Machine-learned estimates follow: all values approximate what the named method would give, and none is a calculation or measurement. Some random noise has been added.

The ML-estimated HSE06 value of the pair binding energy (energy of the isolated neutral defects minus that of the neutral pair) for the 1NN complex of Au at an interstitial site with the P-on-Si substitution in SiGe, ordered as zinc blende (the real alloy is random) is 0.5 eV.
Next is Mn at a site normally held by Si and substitutional Te on neighbouring sites in silicon, where ML-estimated HSE06 puts the binding energy (cost of moving the two defects far apart, all species neutral) at 2.2 eV.
With ML-estimated HSE06, the interstitial trapping energy (energy before capture minus energy after, neutral charge states throughout) for a complex of one vacancy and three Bi on adjoining lattice sites in Ge (Fd-3m) after capturing one Fe atom in an interstitial position is 1.0 eV.
Note on the Ir(111)/Sr-ended orthorhombic perovskite-type SrHfO3(010) stack with 3/4 ML of Ti between the layers (remark: not checked against measurements): relaxed work of adhesion with ML-estimated r2SCAN is 1.47 J/m2.
Using ML-estimated r2SCAN+rVV10, we find that the work of separation for Ag(111) on Al-ended 211 MAX-type Ti2AlC(0001) with C at a coverage of 2/3 ML between them (remark: this method has passed no lab check, and failed one on pairs that react) is about 1.22 J/m2.
Result for the nearest-neighbour configuration of an interstitial Pt atom and interstitial Sc in GaP (F-43m), ML-estimated HSE06 level, binding energy (drop in energy from two distant neutral defects to one neutral pair): 1.0 eV.
The ML-estimated r2SCAN number for the relaxed separation energy per unit area of the Sn(100)/tugarinovite-type MoO2(-101) boundary decorated with 4.6 Zr atoms per square nanometre (remark: not checked against measurements) is 0.8 J/m².
For reference, the ML-estimated r2SCAN interface segregation energy (referenced to the dopant inside the semiconductor, negative if the best interface site attracts it) for a substitutional Zn atom at the interface of Si(001) with an overlayer of Hf (remark: an idealized interface) is -2.2 eV.
Next is a vacant site bordered by three B in substitutional positions in germanium with a single Cl interstitial attached (remark: all defects neutral), where ML-estimated HSE06 puts the interstitial-to-cluster binding energy at 4.6 eV.
For the interfacial work of separation for the interface between Tl(0001) and antifluorite-type Na2O(111) containing O at a dose of 3.3e14 cm^-2 (remark: this method failed a lab check: a work of adhesion's change between two substrates), the ML-estimated r2SCAN+rVV10 value is about 0.58 J/m².
